A fitted model's guesses for known or invented materials

When Ca₃Ga₄Ir₄LaRh (P4̄m2, No. 115) is calculated with ML-r2SCAN, the plasma frequency is 3.04 eV.

When Y replacing La in lanthanum oxide (Ia3̄, No. 206) is calculated with ML-r²SCAN with HSE06 band edges (remark: further charges may be stable), the transition level above valence band (+1/0) is 0.52 eV.